1. CsScSe2 in Cmce: ML-HSE06 hybrid DFT formation energy -1.74 eV per atom
2. Ag2HgThSe4 in Pmn21, (010) slab: ML-r2SCAN+rVV10 ionization potential (IP) 5.64 eV
3. CdCu13Ni2N5O7 in Fm-3m, (100) slab: ML-r2SCAN meta-GGA surface formation energy 0.88 J/m^2
4. K3SiPo3 in C2/c, Po and Si on each other's sites, charge: 0: ML-r2SCAN meta-GGA defect formation energy E_form of a closely spaced antisite pair 3.28 eV
5. CaSi2Ge in Fm-3m: ML-HSE06 hybrid DFT predicted electronic band gap 0.00 eV
6. ordered GeSe1.5S0.5 in Pm: ML-HSE06 hybrid DFT electronic dielectric constant 6.94
7. Rb2VSe5 in C2: ML-r2SCAN+rVV10 effective hole mass 2.38 m_e
8. LiMg7GeV15O32 in R3: ML-r2SCAN+U conduction-band effective mass 18.3 m_e
9. PbTe(100)/CaCl2(010): ML-r2SCAN+rVV10 (remark: this method failed a lab check) work of separation 0.27 J/m^2
10. CoN in R-3m: ML-r2SCAN+rVV10 formation energy 0.15 eV per atom
11. bilayer NiGeTe3: ML-r2SCAN+rVV10 (remark: this method failed a lab check) work of separation 0.356 J/m^2
12. V7ThTiSn8P7O48 in C2: ML-r2SCAN+U formation energy -2.38 eV per atom
13. Pt(111) on MgSiN2(100) (β-NaFeO2 structure): ML-r2SCAN+rVV10 with HSE06 band edges ΦBn 3.65 eV
14. TiSi2 contact to GaN(10-10): ML-r2SCAN meta-GGA interfacial energy σ 1.19 J/m^2
15. SrCuS2 in Cmcm: ML-r2SCAN meta-GGA formation energy -1.29 eV per atom
16. cubic CdS(110)/PbS2(112) [I4/mcm]: ML-r2SCAN+rVV10 (remark: this method failed a lab check) work of separation 0.62 J/m^2
17. P63/mmc NiAs(10-10) on Fm-3m VN(100): ML-r2SCAN+rVV10 (remark: this method failed a lab check) work of separation 0.99 J/m^2
18. WTeS in P-3m1: ML-r2SCAN+D4 κL (avg., isotopically pure, 300 K, r2SCAN-BTE) 39 W/m-K
19. CaBeRuPt in P21/c: ML-HSE06 hybrid DFT predicted electronic band gap 0.00 eV
20. Ra3Y2O5Cl2 in I4/mmm, (001) surface: ML-r2SCAN meta-GGA surface formation energy 0.18 J/m^2
21. P42/nmc ZrO2(001) on P-3m1 Pd3P2S8(0001): ML-r2SCAN+rVV10 (remark: this method failed a lab check) work of separation 0.18 J/m^2
22. Mo3Zn2N in P4132, neutral N vacancy, N-rich: ML-r2SCAN meta-GGA defect formation enthalpy ΔHf 1.78 eV
23. amorphous Hf64Al23Si13 oxide: ML-r2SCAN with HSE06's shift (remark: a learned potential made the glass; this method failed a lab check) predicted band gap energy by the Tauc method 5.70 eV
24. HfBa/HfSiO4 stack: ML-r2SCAN meta-GGA (remark: a learned potential made the glass; this method failed a lab check) gate electrode EWF 3.61 eV
25. β-Al0.75In0.5Ga0.75O3/β-(InxGa1−x)2O3 (x = 0.125), strained to β-Ga2O3 (010): an ML model of a dielectric-dependent hybrid with spin–orbit coupling (remark: this method failed a lab check) valence band offset Ev(β-Al0.75In0.5Ga0.75O3) − Ev(β-In0.25Ga1.75O3) 0.08 eV
26. Zr4Sn3Al in P4/mmm: ML-r2SCAN meta-GGA ħω_p 4.16 eV
27. NaAsSe2 in C2: ML-r2SCAN+rVV10 predicted electronic band gap 1.18 eV
28. BaCeCrN4 in P21/m, N vacancy hopping, ion charge: -3, path: the easiest: ML-HSE06 on a learned potential's paths Em 0.94 eV
29. Mn2F5Al in I4/mmm, (112) surface: ML-r2SCAN meta-GGA surface formation energy 0.49 J/m^2
30. Al0.35Sr0.34Hf0.31OxNy glass (N/(N+O) = 0.46): ML-r2SCAN+rVV10 (remark: a learned potential made the glass) density (d) 5.72 g/cm3
31. ordered Ga0.25In0.75Ni2 in R3m: ML-r2SCAN meta-GGA predicted electronic band gap 0.00 eV
32. Fe2VSbO6 in P21/c: ML-HSE06 hybrid DFT electronic dielectric constant 4.93